{"formula": "non-crystalline BiHfON (33.8 at.% Bi, 10.1 at.% Hf, 26.4 at.% O and 29.7 at.% N)", "xc": "ML-r²SCAN+rVV10", "remark": "a learned potential made the glass", "formation energy E_f [eV/atom]": -1.19}
{"formula": "non-crystalline S-Si-Se-Te (22 at.% Si, 21 at.% Se and 19 at.% Te, balance S)", "xc": "ML-r²SCAN+rVV10", "remark": "a learned potential made the glass", "formation energy E_f [eV/atom]": -0.37}
{"formula": "a-Zr-Y-Hf (37 at.% Y and 23 at.% Hf, balance Zr)", "xc": "ML-r²SCAN", "remark": "a learned potential made the glass", "formation energy E_f [eV/atom]": 0.18}
{"formula": "non-crystalline silicon titanium lanthanum oxide (Ti/(Si+Ti+La) = 0.31, La/(Si+Ti+La) = 0.3)", "xc": "ML-r²SCAN+rVV10", "remark": "a learned potential made the glass", "formation energy E_f [eV/atom]": -3.35}
{"formula": "non-crystalline zirconium lanthanum silicon titanium oxide (La/(Zr+La+Si+Ti) = 0.34, Si/(Zr+La+Si+Ti) = 0.12, Ti/(Zr+La+Si+Ti) = 0.1)", "xc": "ML-r²SCAN+rVV10", "remark": "a learned potential made the glass", "formation energy E_f [eV/atom]": -3.62}
{"formula": "amorphous Si47La26Hf14Ti13 oxide", "xc": "ML-r²SCAN+rVV10", "remark": "a learned potential made the glass", "formation energy E_f [eV/atom]": -3.35}
{"formula": "non-crystalline SiB0.727C0.97N0.333 (mass density 2.850 g cm⁻³)", "xc": "ML-r²SCAN+rVV10", "remark": "a learned potential made the glass", "formation energy E_f [eV/atom]": -0.02}
{"formula": "a-Fe-Si-P (11 at.% Si and 7 at.% P, balance Fe)", "xc": "ML-r²SCAN", "remark": "a learned potential made the glass", "formation energy E_f [eV/atom]": -0.05}